Estimated by a model fitted to DFT

Compound	Theory	Remark	Work of separation [J/m²]
P4_2/mnm Ti2N (111) grown on Fm-3m ZrN (100)	surrogate r²SCAN+rVV10	-	2.59
Pnma BaCu2S2(001) on F-43m LuNiSb(110)	surrogate r²SCAN+rVV10	-	1.96
Fm-3m CaS(100) on P4/nmm BaZrN2(001)	surrogate r²SCAN+rVV10	-	1.12
Fd-3m NdMg2 (111) grown on P6_3/mmc Ru (10-10)	surrogate r²SCAN+rVV10	-	3.79
Fm-3m Ir (111) grown on Fm-3m HfB12 (111)	surrogate r²SCAN+rVV10	-	5.86
P6_3/mcm Ti5Si3 (10-10) grown on Ia-3 Tm2O3 (110)	surrogate r²SCAN+rVV10	this method failed a lab check: work of separation	2.95
I41/amd Sn(100) on Immm K2PtS2(011)	surrogate r²SCAN+rVV10	this method failed a lab check: work of separation	0.39
P4/mmm NbRu(111) on Fm-3m Au(100)	surrogate r²SCAN+rVV10	-	3.54
Pm-3m YPt3 (110) grown on Pnma PtGe (011)	surrogate r²SCAN+rVV10	-	3.04
film of Ru (0001) on MnP-structured PtSi (011)	surrogate r²SCAN+rVV10	this method has passed no lab check, and failed one on pairs that react	3.82
Imm2 Cu2SnTe3 (010) grown on Pm-3m LaZn (110)	surrogate r²SCAN+rVV10	-	1.48
film of Ce (001) on SiO2 (111) (α-cristobalite type)	surrogate r²SCAN+rVV10	this method failed a lab check: a work of adhesion's change between two substrates	1.7